## Rb₂Sn(OH)₆ in P2₁/c, No. 14, 300 K
ML-r2SCAN results
median phonon mean free path for heat conduction: 12.1 nm